Estimated by a model fitted to DFT

{"compound": "α-Mg3Sb2(0001) on top of rhombohedral SrNiF6(11-20)", "method": "estimated r2SCAN+rVV10", "separation work [J/m^2]": 3.96}
{"compound": "tetragonal VNi3(001) on top of monoclinic ScTaO4(11-1)", "method": "estimated r2SCAN+rVV10", "remark": "this method failed a lab check: work of separation", "separation work [J/m^2]": 2.13}
{"compound": "L12 HfIr3(100) on top of SiC(100) (F-43m)", "method": "estimated r2SCAN+rVV10", "remark": "this method failed a lab check: work of separation", "separation work [J/m^2]": 6.51}
{"compound": "tetragonal LuVO4(110) on top of rhombohedral RbLuS2(10-11)", "method": "estimated r2SCAN+rVV10", "separation work [J/m^2]": 0.4}
{"compound": "tetragonal Nb4N5(100) on top of kagome CoSn(10-10)", "method": "estimated r2SCAN+rVV10", "separation work [J/m^2]": 2.04}
{"compound": "tetragonal Mo5Ge3(100) on top of SiO2(001) (I-42d)", "method": "estimated r2SCAN+rVV10", "remark": "this method failed a lab check: work of separation", "separation work [J/m^2]": 1.99}
{"compound": "P63/mmc PdTe(10-11) on I4/mmm Mn2Au(001)", "method": "estimated r2SCAN+rVV10", "separation work [J/m^2]": 2.42}
{"compound": "pyrite-type PdAs2(100) on top of cubic SrMg(100)", "method": "estimated r2SCAN+rVV10", "separation work [J/m^2]": 2.38}
{"compound": "P4/nmm TaMoN(001) on P3121 BaZnO2(01-12)", "method": "estimated r2SCAN+rVV10", "remark": "this method failed a lab check: work of separation", "separation work [J/m^2]": 1.53}
{"compound": "hexagonal La(0001) on top of hexagonal BaAg5(0001)", "method": "estimated r2SCAN+rVV10", "separation work [J/m^2]": 1.96}
{"compound": "orthorhombic BaAg2(011) on top of tetragonal ZrO2(001)", "method": "estimated r2SCAN+rVV10", "remark": "this method failed a lab check: work of separation", "separation work [J/m^2]": 0.85}
{"compound": "rhombohedral Ti8C5(01-12) on top of fcc Pt(100)", "method": "estimated r2SCAN+rVV10", "separation work [J/m^2]": 4.85}
{"compound": "L12 ScRh3(111) on top of rhombohedral IrF3(0001)", "method": "estimated r2SCAN+rVV10", "remark": "this method failed a lab check: work of separation", "separation work [J/m^2]": 3.33}
{"compound": "CrB-type TaB(010) on top of hexagonal CdS(11-20)", "method": "estimated r2SCAN+rVV10", "remark": "this method failed a lab check: work of separation", "separation work [J/m^2]": 2.31}
{"compound": "Cmcm CrB(111) on P-6m2 WC(10-10)", "method": "estimated r2SCAN+rVV10", "separation work [J/m^2]": 4.54}
{"compound": "cubic AlAs(110) on top of SnSe(100) (Pnma)", "method": "estimated r2SCAN+rVV10", "separation work [J/m^2]": 0.31}
{"compound": "fcc Pd(100) on top of orthorhombic SrSnO3(010)", "method": "estimated r2SCAN+rVV10", "remark": "this method failed a lab check: work of separation", "separation work [J/m^2]": 1.83}
{"compound": "Zr(0001) on top of W-ended tungsten carbide-structured WC(0001)", "method": "estimated r2SCAN+rVV10", "remark": "this method has passed no lab check, and failed one on pairs that react", "ideal work of separation (W_sep) [J/m^2]": 4.53}
{"compound": "P4/mmm PdHg(110) on P-3m1 SnS2(0001)", "method": "estimated r2SCAN+rVV10", "remark": "this method failed a lab check: work of separation", "separation work [J/m^2]": 0.56}
{"compound": "Sb(0001) on MoN-ended MoN(11−20) (δ-MoN structure)", "method": "estimated r2SCAN+rVV10", "remark": "this method has passed no lab check, and failed one on pairs that react", "ideal work of separation (W_sep) [J/m^2]": 1.31}
{"compound": "Im-3m V(100) on Fm-3m HfB12(110)", "method": "estimated r2SCAN+rVV10", "separation work [J/m^2]": 6.9}
{"compound": "rhombohedral Ti8C5(01-12) on top of cubic Ca(100)", "method": "estimated r2SCAN+rVV10", "separation work [J/m^2]": 1.42}
{"compound": "monoclinic Ni3Sn4(20-1) on top of cubic Li2Te(111)", "method": "estimated r2SCAN+rVV10", "remark": "this method failed a lab check: work of separation", "separation work [J/m^2]": 0.57}
{"compound": "cubic InSb(100) on top of orthorhombic RuSb2(101)", "method": "estimated r2SCAN+rVV10", "separation work [J/m^2]": 1.45}